Q: What does ML-r2SCAN shifted to the HSE06 gap give for Rb5Sc3WO10 (P-4m2, #115)?
A: The refractive index at long wavelengths is 1.80.

Task: estimate the ML-r2SCAN meta-GGA result for LaTa9Zn3O27 (P21/c, #14).
Answer: volume 11.7 Å³ per atom

Task: estimate the ML-r2SCAN+U result for AlCrW2O8 (P2/c, #13) (T = 300 K).
Answer: lattice thermal diffusivity 3.47 mm²/s

Task: estimate the ML-r2SCAN meta-GGA result for Mg(HF2)2 (Fddd, #70).
Answer: Debye temperature of the mean phonon frequency 1153 K

Task: estimate the ML-r2SCAN meta-GGA result for ordered ThMgSe1.5S1.5 (Pbcn, #60).
Answer: r2SCAN gap without the coupling 2.11 eV

Task: estimate the ML-r2SCAN meta-GGA result for Ga4PbS7 (Pmn21, #31).
Answer: predicted least direct gap slope with log volume 0.60 eV

Q: What does ML-r2SCAN meta-GGA give for ordered BaAl3.75Ga1.25 (P-31m, #162)?
A: The permittivity at 633 nm (ε1) is -9.4.

Task: estimate the ML-r2SCAN+rVV10 result for the TiAl(101)/FeSi-structured RhSi(001) interface (remark: this method failed a lab check).
Answer: work of adhesion (at most twice the metal's surface energy) 3.39 J/m²

Task: estimate the ML-r2SCAN meta-GGA result for Sr4Ba3Pt2 (C2/m, #12).
Answer: interband ε2 (1.5 eV) 13.9

Q: What does ML-r2SCAN+rVV10 give for the Bi(0001)/B-terminated aluminium diboride-structured TiB2(0001) interface (remark: this method failed a lab check)?
A: The contact angle is 0 degrees.

Q: What does ML-HSE06 hybrid DFT give for a (010) slab of magnesium dititanate (MgTi2O5) (Pbam, #55) (from the bulk band edges)?
A: The electron affinity is 4.10 eV.

Task: estimate the ML-r2SCAN meta-GGA result for MgAl2TiO6 (F-43m, #216).
Answer: ionic permittivity 8.1

Task: estimate the ML-r2SCAN meta-GGA result for YScAs2 (R-3m, #166).
Answer: longitudinal sound speed 5.61 km/s

Task: estimate the ML-r2SCAN+rVV10 result for Sc2Ge3 (Fdd2, #43).
Answer: Young's modulus 111 GPa

Task: estimate the ML-r2SCAN+rVV10 with HSE06 band edges result for Fe at the Mg position (FeMg) in ordered Mg0.125Cd0.875Te (F-43m, #216) (optimal growth conditions for forming the defect) (remark: further charges may be stable).
Answer: formation energy with Fermi level at valence band top (charge +1) 0.04 eV

Q: What does ML-r2SCAN meta-GGA give for Ca2Sn4Ge3Bi (P-4m2, #115)?
A: The reflectance (450 nm) is 63.8 %.